# Predictions of a model fitted to DFT for possibly hypothetical materials (not simulated directly)

ML-r2SCAN+rVV10 run on corundum-structured Ga₂O₃(0001) with an Ir(111) overlayer (remark: this method failed a lab check) finished: work of separation = 1.3 J/m²
ML-r2SCAN+rVV10 run on MoSi-terminated Mo₃Si(001) with a Ga(010) overlayer (remark: this method failed a lab check) finished: work of separation = 2.9 J/m²
ML-r2SCAN+rVV10 run on B-terminated ReB₂(0001) with a CoAl(110) overlayer (remark: this method failed a lab check) finished: work of separation = 3.3 J/m²
ML-r2SCAN+rVV10 run on CuZn(110) on SnO2(100) (rutile structure) (remark: this method failed a lab check) finished: work of separation = 1.3 J/m²
ML-r2SCAN+rVV10 run on NiGe(011) with a Pd(111) overlayer (remark: this method failed a lab check) finished: work of separation = 3.2 J/m²
ML-r2SCAN+rVV10 run on Y₂Si₂O₇(111) with a Pt₃Sn(111) overlayer (remark: this method failed a lab check) finished: work of separation = 0.9 J/m²
ML-r2SCAN+rVV10 run on WO₃(1̄01) with a RuAl(110) overlayer (remark: this method failed a lab check) finished: work of separation = 0.9 J/m²
ML-r2SCAN+rVV10 run on YTaO₄(010) with a Sb(0001) overlayer (remark: this method failed a lab check) finished: work of separation = 0.3 J/m²
ML-r2SCAN+rVV10 run on W₂C(111) with a Co(0001) overlayer (remark: this method failed a lab check) finished: work of separation = 3.8 J/m²
ML-r2SCAN+rVV10 run on Ni(001) on N-ended Ta2N(−12−11) (ε-Fe2N structure) (remark: this method failed a lab check) finished: work of separation = 4.0 J/m²
ML-r2SCAN+rVV10 run on Y(0001) on LiYF4(112) (scheelite structure) (remark: this method failed a lab check) finished: work of separation = 0.9 J/m²
ML-r2SCAN+rVV10 run on Bi₂O₃(010) with a Pb(111) overlayer (remark: this method failed a lab check) finished: work of separation = 0.4 J/m²
ML-r2SCAN+rVV10 run on Ti-terminated CaTiO₃(010) with a Sb(0001) overlayer (remark: this method failed a lab check) finished: work of separation = 0.4 J/m²
ML-r2SCAN+rVV10 run on Zr(0001) on YTaO4(010) (M′-fergusonite structure) (remark: this method failed a lab check) finished: work of separation = 1.9 J/m²
ML-r2SCAN+rVV10 run on ZnF₂(110) with a Bi(0001) overlayer (remark: this method failed a lab check) finished: work of separation = 0.3 J/m²
ML-r2SCAN+rVV10 run on ZnF₂(100) with a Cd(0001) overlayer (remark: this method failed a lab check) finished: work of separation = 0.3 J/m²